Surrogate-model predictions

With ML-HSE06, we obtain for an extra F atom between lattice sites paired with Hf occupying one C site at nearest-neighbour distance in 4H-SiC a pair binding energy (Hf_C(+1) + F_i(+1) → Hf_C–F_i(+2)) of 1.86 eV. With ML-predicted r2SCAN, we obtain for the -2 state of S_Te with a neighbouring V_Te in zinc-blende ZnTe a long-range migration barrier of 2.22 eV. With surrogate HSE06, we obtain for a Hf atom occupying an In site paired with I substituting for O in bixbyite In2O3 [Ia-3] a binding energy (positive if they attract) (Hf_In(+1) + I_O(+3) → Hf_In–I_O(+4)) of -1.01 eV. Calculations on Zr at a B site paired with a vacant As site in zinc-blende BAs with ML-predicted HSE06 yield a binding energy (Fermi level at mid-gap) of 2.31 eV.